Bi2TeSe2 in R3m, No. 160 by ML-r2SCAN+rVV10 and r2SCAN -> elastic constant C33 37 GPa
C3H4OP2Se in P-1, No. 2 by ML-r2SCAN+rVV10 -> cohesive energy of the solid 4.41 eV/atom
Ti2CuGa3 in Cm by ML-r²SCAN -> smallest principal Drude plasma energy ħω_p 2.32 eV
Zn12In6SiNi2Te19 in F-43m, No. 216 by ML-r2SCAN+rVV10 -> reflectance at 450 nm 34.7 %
In3Rh4Hf in I4/mmm, No. 139 by ML-r2SCAN+rVV10 -> ε2^inter(1 eV) 22.8
Mg(0001)/YPt3(100) interface by ML-r2SCAN+rVV10 -> work function difference (film minus the substrate) -1.49 eV
Ru6FeZr2 in C2/m, No. 12 by ML-r²SCAN -> cohesive energy of the solid 6.16 eV/atom
Na2Ca2ZrFe3O8 in P-1 by ML-r2SCAN+U shifted to the HSE06 gap -> 589 nm absorption coefficient due to k-conserving transitions 0.0 per μm
CsKTe in P4/nmm by ML-r2SCAN+rVV10 -> highest LO phonon frequency at Γ 142 cm⁻¹
Cr6Hf4AsSeN5 in Imm2, No. 44 by ML-r²SCAN -> universal anisotropic index 0.29
Fe6Al2Y8Si11C2 in P-31m, No. 162 by ML-r²SCAN -> CIE 1976 lightness 73.6
CoNiAg2F7 in Imma, No. 74 by ML-r2SCAN+U -> Curie–Weiss temperature -65 K
Ir9Sc7O24 in P1, No. 1 by ML-HSE -> predicted minimum direct energy gap 2.62 eV
SrIn2Si2Pd3Ru2 in Cm, No. 8 by ML-r²SCAN -> ε2^inter(2 eV) 17.4
NbAgSe6 in Cc, No. 9 by ML-r2SCAN+rVV10 shifted to the HSE06 gap -> birefringence in the long-wavelength limit 0.40
Tc2Ti2Li2O9 in P-3c1, No. 165 by ML-r²SCAN -> density-of-states mass of conduction electrons 10.5 m₀